## Ca1 F4 Zn1 (I4/mcm, #140), (100) surface plane, from the bulk band edges
ML-HSE06 hybrid DFT results
VBM depth below vacuum: 10.04 eV

## potassium lutetium double molybdate (Pbcn, #60), (100) surface plane
ML-r2SCAN meta-GGA results
surface formation energy: 0.31 J m-2

## Cs2BiCeTe4 (P2/m)
ML-r²SCAN+rVV10 results
electron effective mass m*: 0.65 m_0

## P4mm BaTiO3(100) on Fm-3m Rb2PbCl6(111)
ML-r²SCAN+rVV10 with HSE06 band edges results
valence band offset ΔE_v (positive if lower in the substrate): 1.02 eV

## Rb6IBr5 (C2/m)
ML-r²SCAN+rVV10 results
electron effective mass m*: 0.37 m_0

## Zr3AlN (010) on top of TiCoSb (110)
ML-r²SCAN+rVV10 results
remark: this method failed a lab check
W_sep: 3.39 J m-2

## As1 Cu1 Ge1 S1 (R3m, #160), Cr_{Cu} center, in the growth limit that most favours this defect
ML-r²SCAN with HSE06 band edges results
remark: further charges may be stable
formation energy (E_F = E_g/2): 1.49 eV

## Br6 Cs2 Mg1 Pd1 (I4/mmm, #139)
ML-r²SCAN+rVV10 results
bulk modulus K: 22.8 GPa

## lanthanum oxide (Ia-3, #206), Ho_{La} center, in the growth limit that most favours this defect
ML-r²SCAN with HSE06 band edges results
remark: further charges may be stable
formation energy (E_F = E_g/2): 0.29 eV

## Ga2 O8 Si2 Sr1 (C2/c, #15), Al_{Si} center
ML-HSE06 hybrid DFT results
remark: further charges may be stable
acceptor ionization energy (−1/0): 1.10 eV

## La2 S2 Se1 (Immm, #71), V_{S} center
ML-DD-RSH-CAM results
remark: further charges may be stable
ε(0/+1) − E_v: 3.08 eV

## Be4 Mo1 O7 (F-43m, #216), Mn_{Mo} center
ML-DD-RSH-CAM results
remark: further charges may be stable
ε(0/+1) − E_v: 0.50 eV

## interface of Sr0.5Pb0.5Hf0.5Ge0.5O3 with PbTiO3 (substrate: SrTiO3(001))
an ML model of a dielectric-dependent hybrid with spin–orbit coupling results
remark: this method failed a lab check
valence band offset ΔE_v (positive if lower in the second layer): -0.34 eV

## C25H32N2O7 (P1), (20-1) surface
ML-r²SCAN+rVV10 results
VBM depth below vacuum: 5.20 eV

## ordered Al0.5Ga0.5Se (P63mc, #186)
ML-HSE06 with spin-orbit coupling where it matters, over all directions results
electron effective mass m*: 0.44 m_0

## Ga2Se3 (010) contacted by LaSn3 (110)
ML-r²SCAN+rVV10 with HSE06 band edges results
remark: this method failed a lab check
n-type Schottky barrier height: 0.76 eV

## a-Si32.4B7.1O30.2N30.2
ML-r²SCAN+rVV10 results
remark: a learned potential made the glass
ρ: 2.57 g/cm³

## Bi1 O8 Sb1 Sn2 (Cmmm, #65)
ML-r²SCAN+U results
bulk modulus K: 184 GPa

## MgIrF6 (R-3), (0001) surface, from the bulk band edges
ML-HSE06 hybrid DFT results
VBM depth below vacuum: 9.80 eV

## Ac1 Eu1 Si2 (Cmcm, #63)
ML-r2SCAN meta-GGA results
shear elastic modulus: 39.6 GPa

## interface of AlGaAs (25% Al) with In0.0625Al0.0625Ga0.875As (substrate: In0.125Ga0.875As(001))
ML-HSE06 with spin–orbit coupling results
remark: this method failed a lab check
conduction band offset ΔE_c (positive if lower in the first layer): -0.22 eV

## GaAs (110) contacted by Ta2AlC
ML-r²SCAN with HSE06 band edges results
remark: this method failed a lab check
n-type Schottky barrier height: 0.28 eV

## P4/mmm TiAl(110) on P-6m2 InSe(0001)
ML-r²SCAN+rVV10 with HSE06 band edges results
remark: this method failed a lab check
n-type Schottky barrier height: 0.45 eV

## Ta2RhGe (P21/m)
ML-r2SCAN meta-GGA results
plasma energy ħω_p: 3.85 eV

## interface of In0.1875Al0.75Ga0.0625As0.1875P0.8125 with AlGaAs (37.5% Al) (substrate: InAs0.5P0.5(001))
ML-HSE06 with spin–orbit coupling results
remark: this method failed a lab check
conduction band offset ΔE_c (positive if lower in the first layer): 0.04 eV

## interface of β-(Al0.75In0.25)2O3 with β-Ga2O3 (substrate: β-In0.25Ga1.75O3(001))
an ML model of a dielectric-dependent hybrid with spin–orbit coupling results
remark: this method failed a lab check
conduction band offset ΔE_c (positive if lower in the first layer): -0.85 eV

## K1 Nd1 Te2 (R-3m, #166)
ML-r²SCAN+rVV10 results
shear elastic modulus: 18.8 GPa

## Si1 V1 Zr1 (Pnma, #62)
ML-r2SCAN meta-GGA results
average linear thermal expansion coefficient at 300 K: 7.1 ×10⁻⁶ K⁻¹

## Mg12CdHg2S15 (P-1)
ML-r2SCAN meta-GGA results
high-frequency relative permittivity: 5.19

## amorphous SiO2/HfO2 interface modified by an oxide layer of 75 at.% Ca and 25 at.% Ta on a cation basis
ML-r2SCAN meta-GGA results
remark: a learned potential made the glass; this method failed a lab check; the HfO2 is largely crystalline
Vth change: -0.703 V

## F-43m CdS(110) on Fm-3m AgCl(110)
ML-r²SCAN+rVV10 with HSE06 band edges results
valence band offset ΔE_v (positive if lower in the substrate): -0.01 eV

## La3 S2 Sb1 (Immm, #71)
ML-r²SCAN+rVV10 results
formation energy per atom: -2.12 eV/atom